Estimates for ideal, clean interfaces

{"formula": "P4/mmm NbRu(110) on Fm-3m PbSe(100)", "xc": "ML-estimated r²SCAN+rVV10", "remark": "this method failed a lab check: work of separation", "ideal work of separation (W_sep) [J/m^2]": 2.23}
{"formula": "LiF (100) on a TlInS₂ (101̄2) substrate", "xc": "ML-estimated r²SCAN+rVV10", "ideal work of separation (W_sep) [J/m^2]": 0.22}
{"formula": "P-3m1 PtTe2(0001) on P63/mmc Ru(0001)", "xc": "ML-estimated r²SCAN+rVV10", "ideal work of separation (W_sep) [J/m^2]": 2.1}
{"formula": "Ti₂C (100) on a Mg (101̄0) substrate", "xc": "ML-estimated r²SCAN+rVV10", "ideal work of separation (W_sep) [J/m^2]": 1.86}